According to ML-r²SCAN, NiAs2 on AlN(000-1) has an interface energy of 2.20 J/m^2. According to ML-r²SCAN, the interface between CoSi2 and c-BN(110) has an interface energy of 3.93 J/m^2.